Estimated by a model fitted to DFT

{"compound": "P4/mmm CoPt(001) on I-4 Cu2ZnSnS4(100)", "method": "surrogate r2SCAN+rVV10", "remark": "this method failed a lab check: work of separation", "separation work [J m⁻²]": 2.74}
{"compound": "Cmcm ZrSi2(021) on R-3m RbHoS2(10-14)", "method": "surrogate r2SCAN+rVV10", "remark": "this method failed a lab check: work of separation", "separation work [J m⁻²]": 0.65}
{"compound": "Tc(10-10) (P6_3/mmc) deposited on TiGa3(101) (I4/mmm)", "method": "surrogate r2SCAN+rVV10", "separation work [J m⁻²]": 3.9}
{"compound": "Ti3B4(001) (Immm) deposited on Y2SiO5(10-1) (C2/c)", "method": "surrogate r2SCAN+rVV10", "remark": "this method failed a lab check: work of separation", "separation work [J m⁻²]": 1.65}